Formula, Space group, Method, Result
Cu2WSeS2O4, "Cc, no. 9", ML-hybrid DFT (HSE06), electronic contribution to the dielectric constant 5.08
Cd2FeRh3O8, "R-3m, no. 166", ML-r²SCAN+U and HSE06, electronic contribution to the dielectric constant 5.74
Y5Si3O12N, "P21/m, no. 11", ML-DFT (r2SCAN), electronic contribution to the dielectric constant 3.57
Ba6Sm3Mg3SbN10, "C2/c, no. 15", ML-hybrid DFT (HSE06), electronic contribution to the dielectric constant 6.55
MgP2SnC4, "P-1, no. 2", ML-DFT (r2SCAN), electronic contribution to the dielectric constant 7.74
MgLa2PtO5, "P4/mbm, no. 127", ML-hybrid DFT (HSE06), electronic contribution to the dielectric constant 4.91
C4H6CeFO6, "C2/m, no. 12", ML-hybrid DFT (HSE06), electronic contribution to the dielectric constant 2.54
SrFe2F6, "P-31m, no. 162", ML-r²SCAN+U and HSE06, electronic contribution to the dielectric constant 2.13
Ba4Ra6Am5Sb5O30, "R-3m, no. 166", ML-B3LYP, electronic contribution to the dielectric constant 4.16
CaBiGaS4, "Cc, no. 9", ML-r²SCAN and r²SCAN+rVV10, electronic contribution to the dielectric constant 6.74
TiGe7O16, P6mm, ML-DFT (r2SCAN), r2SCAN electronic dielectric constant 4.01
MgP4Te, "P21, no. 4", ML-DFT (r2SCAN), r2SCAN electronic dielectric constant 8.9
TlC3H2S, "P-1, no. 2", ML-r²SCANh, electronic contribution to the dielectric constant 4.61
magnesium orthotellurate (Mg3TeO6), "Pna21, no. 33", ML-hybrid DFT (HSE06), electronic contribution to the dielectric constant 3.09
CuGaS2, Pca21, ML-DFT (r2SCAN), electronic contribution to the dielectric constant 7.43
Ba2Ga2O5, "Pbca, no. 61", ML-r²SCANh, electronic contribution to the dielectric constant 3.34
CaIn2Bi6S10O3, P1, ML-DFT (r2SCAN), electronic contribution to the dielectric constant 9.4
CaCs2P2, P63/mmc, ML-DFT (r2SCAN), r2SCAN electronic dielectric constant 5.68
strontium metaniobate (SrNb2O6), "C2221, no. 20", ML-r²SCANh, electronic contribution to the dielectric constant 4.55
KAg4F5, "I4/m, no. 87", ML-DFT (r2SCAN), r2SCAN electronic dielectric constant 3.76
ThSiC2, P21/c, ML-DFT (r2SCAN), electronic contribution to the dielectric constant 10.9
NaAgTiO3, R3c, ML-hybrid DFT (HSE06), electronic contribution to the dielectric constant 4.66
Cs2KFeF6, "R-3, no. 148", "ML-HSE06, on the structure from r²SCAN+U", electronic contribution to the dielectric constant 2.23
Sr15MgMn2S18, C2/m, ML-DFT (r2SCAN), electronic contribution to the dielectric constant 4.58
Ra4Nb2O9, "P63/m, no. 176", ML-hybrid DFT (HSE06), electronic contribution to the dielectric constant 3.69
CsRb(SeH)2, "I4/m, no. 87", ML-DFT (r2SCAN), r2SCAN electronic dielectric constant 3.18
LaBiO2S, "P21/m, no. 11", ML-DFT (r2SCAN), r2SCAN electronic dielectric constant 5.85
SbInS3, "R3m, no. 160", ML-r²SCAN and r²SCAN+rVV10, electronic contribution to the dielectric constant 10.2
Ni31FeO32, "Pm-3m, no. 221", ML-hybrid DFT (HSE06), electronic contribution to the dielectric constant 5.21
chromium dinitride (CrN2), "Pbca, no. 61", ML-r²SCAN+U and HSE06, electronic contribution to the dielectric constant 17.4
Na4Ga2Pd2S7, "Cm, no. 8", ML-hybrid DFT (HSE06), electronic contribution to the dielectric constant 4.96
CaSnAs6Se2O21, "C2/m, no. 12", ML-DFT (r2SCAN), electronic contribution to the dielectric constant 3.72